Crystal, Space group, Method, ε(0)
LaGeTaO₆, "P2₁2₁2₁, #19", ML-hybrid DFT (HSE06), 20.7
BiAlO₃, "Pna2₁, #33", ML-DFT (r2SCAN), 40.3